Approximate values from a learned model:

compound & symmetry & case & functional & remark & transition level below conduction band (0/-1) [eV] \\
\hline
orthorhombic titanium oxide (TiO$_{2}$) & Pca2$_{1}$ & $\mathrm{Cr_{Ti}}$ & ML-DD-RSH-CAM & further charges may be stable & 2.4 \\
rhombohedral As3 B3 Se1 Zn1 & R3m, no. 160 & antisite Se on the B sublattice (SeB) & ML-r2SCAN+rVV10 with HSE06 band edges & further charges may be stable & 0.9 \\
BaAlF5 & C2/c & Si on Al's site & ML-HSE06 & further charges may be stable & 1.6 \\
YScO3 & Ibca & As on O's site & ML-HSE06 & further charges may be stable & 2.4 \\
cubic barium zirconium oxide (BaZrO$_{3}$) & Pm$\bar{3}$m & $\mathrm{N_{O}}$ & ML-r2SCAN with HSE06 band edges & further charges may be stable & 2.8 \\
cubic Ge(SeO$_{3}$)$_{2}$ & Pa$\bar{3}$ & $\mathrm{Ga_{Ge}}$ & ML-r2SCAN with HSE06 band edges & further charges may be stable & 4.2 \\
monoclinic cobalt phosphide (CoP$_{2}$) & P2$_{1}$/c & $\mathrm{S_{P}}$ & ML-r2SCAN with HSE06 band edges & further charges may be stable & 0.0 \\
Cu2MgSiS4 & Pmn21 & Al on Mg's site & ML-HSE06 & further charges may be stable & 0.4 \\